Estimates from a network trained on simulations for real and hypothetical materials (not simulated directly).

When interstitial F in FeNbO2F4 (P1) is calculated with ML-r2SCAN with HSE06 band edges (remark: further charges may be stable), the transition level below conduction band (0/-1) is 2.6 eV. When barium ruthenium gold germanide (BaRuAuGe$_{2}$) (I-4m2, tetragonal) is calculated with ML-DFT (r2SCAN), the elastic constant (C66) is 44 GPa. When strontium scandium gallium oxide (Sr$_{9}$Sc$_{2}$Ga$_{4}$O$_{18}$) (P-1, triclinic) is calculated with ML-DFT (r2SCAN), the highest longitudinal phonon frequency at gamma is 760 cm-1. When IrSbS$_{4}$ (C2/m, monoclinic) is calculated with ML-r2SCAN+rVV10, the estimated band gap with spin-orbit coupling is 1.1 eV. We ran ML-DFT (r2SCAN) on MgPtZn5 (R3) and found that its hydrostatic bulk modulus is 106 GPa. We ran ML-r2SCAN+rVV10 on potassium sodium vanadium sulfide (KNa$_{2}$VS$_{4}$) (Ama2, orthorhombic) and found that its distance to the next valence band is 0.03 eV. When ScF2Br (R-3m) is calculated with ML-r2SCAN+rVV10, the vibrational free energy (50 K) is 44 meV/atom. We ran ML-r2SCAN+rVV10 on La$_{8}$GaN$_{3}$Te$_{4}$ (R-3m, rhombohedral) and found that its interband ε2 (2 eV) is 4.2. When SrPdGeO6 (P-31c) is calculated with ML-DFT (r2SCAN), the widest phonon gap is 67 cm-1. When In5P3S3 (Pmm2) is calculated with ML-DFT (r2SCAN), the isochoric specific heat at 298 K is 0.33 J/(g K). We ran ML-r2SCAN+rVV10 on Cu$_{3}$Ca(OH)$_{6}$F$_{2}$ (P-3m1, trigonal) (at 300 K) and found that its four phonon percent of heat carrying phonons scattering is 16. We ran ML-r2SCAN+rVV10 on the Hf-terminated HfB$_{2}$ (0001)–Ni (111) interface (remark: this method failed a lab check) and found that its contact angle is 1 degrees.